Learned estimates of DFT results for real and hypothetical materials:

ML-r2SCAN with HSE06 band edges gives interstitial C in SnCO3 [R-3m] (remark: further charges may be stable) a charge-state transition level (0/+) referenced to the VBM of 1.86 eV.
ML-r2SCAN with HSE06 band edges predicts that a Na(i) center in antifluorite Na2O (remark: further charges may be stable) has a charge-state transition level (0/+) referenced to the VBM of 3.54 eV.
ML-r2SCAN with HSE06 band edges gives a S(F) center in orthorhombic BaZnF4 [Cmc21, No. 36] (remark: further charges may be stable) a charge-state transition level (0/+) referenced to the VBM of 2.27 eV.
ML-r2SCAN with HSE06 band edges predicts that Au on O's site in MgSn2O5 [Cmcm] (remark: further charges may be stable) has a charge-state transition level (0/+) referenced to the VBM of 2.75 eV.
ML-HSE06 hybrid DFT predicts that a Pd(Ca) center in double perovskite Sr2CaWO6 [P21/c, No. 14] (remark: further charges may be stable) has a charge-state transition level (0/+) referenced to the VBM of 2.54 eV.
ML-HSE06 hybrid DFT gives a S(F) center in orthorhombic MgGaF5 [C2221, No. 20] (remark: further charges may be stable) a charge-state transition level (0/+) referenced to the VBM of 3.67 eV.
ML-DD-RSH-CAM gives a Ti(Zn) center in triclinic Rb2Ti6ZnP2O18 [P-1, No. 2] (remark: further charges may be stable) a charge-state transition level (0/+) referenced to the VBM of 3.31 eV.
ML-r2SCAN+rVV10 with HSE06 band edges gives a Sb(i) center in tetragonal ordered HfCoSb0.5As0.5 [I-42d, No. 122] (remark: further charges may be stable) a charge-state transition level (0/+) referenced to the VBM of 1.03 eV.